A fitted model's guesses for known or invented materials (not calculations):

When glassy Ga18Ge5Te51As26 is calculated with ML-r2SCAN+D3 (remark: a learned potential made the glass), the formation energy is -0.07 eV/atom.
When glassy Ge23Te70Ga7 is calculated with ML-r2SCAN+D3 (remark: a learned potential made the glass), the formation energy is 0.00 eV/atom.
We ran ML-r2SCAN meta-GGA on glassy Si0.87La0.1Al0.03O1.431N0.336 (remark: a learned potential made the glass) and found that its formation energy is -2.58 eV/atom.
When amorphous As84Y16 oxynitride with 9% N is calculated with ML-r2SCAN meta-GGA (remark: a learned potential made the glass), the formation energy is -1.99 eV/atom.
When amorphous Ta47Y41La12 oxide is calculated with ML-r2SCAN meta-GGA (remark: a learned potential made the glass), the formation energy is -3.29 eV/atom.
When amorphous Si70Mg18Al12 oxide is calculated with ML-r2SCAN meta-GGA (remark: a learned potential made the glass), the formation energy is -2.93 eV/atom.
We ran ML-r2SCAN meta-GGA on amorphous Al51Si45Y4 oxynitride with 13% N (remark: a learned potential made the glass) and found that its formation energy is -2.77 eV/atom.
When amorphous As86Ta14 oxynitride with 22% N is calculated with ML-r2SCAN meta-GGA (remark: a learned potential made the glass), the formation energy is -1.65 eV/atom.
We ran ML-r2SCAN+D3 on glassy Ga12Si17As16Te16Se39 (remark: a learned potential made the glass) and found that its formation energy is -0.24 eV/atom.
We ran ML-r2SCAN+D3 on glassy Ga12Ge3Se85 (remark: a learned potential made the glass) and found that its formation energy is -0.11 eV/atom.
We ran ML-r2SCAN meta-GGA on glassy Y0.57Si0.43O0.875N0.56 (remark: a learned potential made the glass) and found that its formation energy is -2.66 eV/atom.
When glassy 50.3SiO2–19.8Al2O3–19.2SrO–10.8TiO2 (mol%) is calculated with ML-r2SCAN meta-GGA (remark: a learned potential made the glass), the formation energy is -3.10 eV/atom.
We ran ML-r2SCAN+D3 on glassy Ga19Te81 (remark: a learned potential made the glass) and found that its formation energy is -0.07 eV/atom.
We ran ML-r2SCAN+D3 on glassy As13Sb30Si10Se37Te10 (remark: a learned potential made the glass) and found that its formation energy is -0.11 eV/atom.
When glassy 67.5SiO2–24.5La2O3–7.9Al2O3 (mol%) is calculated with ML-r2SCAN meta-GGA (remark: a learned potential made the glass), the formation energy is -3.28 eV/atom.
We ran ML-r2SCAN meta-GGA on glassy 48.5SiO2–18.3La2O3–33.1MgO (mol%) (remark: a learned potential made the glass) and found that its formation energy is -3.23 eV/atom.
We ran ML-r2SCAN+D3 on glassy Ge33Si21S46 (remark: a learned potential made the glass) and found that its formation energy is -0.27 eV/atom.
When glassy Sb28As11Te53Se8 is calculated with ML-r2SCAN+D3 (remark: a learned potential made the glass), the formation energy is 0.01 eV/atom.
When amorphous Ti40Si38La22 oxide is calculated with ML-r2SCAN meta-GGA (remark: a learned potential made the glass), the formation energy is -3.16 eV/atom.
We ran ML-r2SCAN meta-GGA on glassy 49.3La2O3–50.7SiO2 (mol%) (remark: a learned potential made the glass) and found that its formation energy is -3.47 eV/atom.
We ran ML-r2SCAN+D3 on amorphous As39Sb15S46 (remark: a learned potential made the glass) and found that its formation energy is -0.05 eV/atom.
When amorphous Si38Al37Y25 oxide is calculated with ML-r2SCAN meta-GGA (remark: a learned potential made the glass), the formation energy is -3.23 eV/atom.
When glassy La0.59Si0.32Ti0.09O0.906N0.532 is calculated with ML-r2SCAN meta-GGA (remark: a learned potential made the glass), the formation energy is -2.65 eV/atom.
We ran ML-r2SCAN meta-GGA on glassy Mg0.58Si0.37Ti0.05O1.217N0.135 (remark: a learned potential made the glass) and found that its formation energy is -2.74 eV/atom.
We ran ML-r2SCAN+D3 on glassy Ga44Te56 (remark: a learned potential made the glass) and found that its formation energy is -0.32 eV/atom.
When glassy Ge0.43Al0.42Sc0.15O0.875N0.56 is calculated with ML-r2SCAN meta-GGA (remark: a learned potential made the glass), the formation energy is -2.05 eV/atom.
We ran ML-r2SCAN+D3 on glassy Sb16As13S71 (remark: a learned potential made the glass) and found that its formation energy is -0.06 eV/atom.
We ran ML-r2SCAN meta-GGA on glassy Si0.88Mg0.07La0.05O1.659N0.164 (remark: a learned potential made the glass) and found that its formation energy is -2.74 eV/atom.
We ran ML-r2SCAN+D3 on amorphous Sb15Ge10S75 (remark: a learned potential made the glass) and found that its formation energy is -0.11 eV/atom.
We ran ML-r2SCAN meta-GGA on amorphous Si63La31Ta6 oxide (remark: a learned potential made the glass) and found that its formation energy is -3.18 eV/atom.
We ran ML-r2SCAN meta-GGA on amorphous La44Si39Mg17 oxide (remark: a learned potential made the glass) and found that its formation energy is -3.34 eV/atom.
When glassy Ga25As9Te25Se41 is calculated with ML-r2SCAN+D3 (remark: a learned potential made the glass), the formation energy is -0.28 eV/atom.